Estimates from a network trained on simulations for materials that may not exist:

We ran ML-r2SCAN on Sn6Ga3Nb2Ti3 in P4/nmm and found that its Ranganathan–Ostoja-Starzewski anisotropy index is 0.093.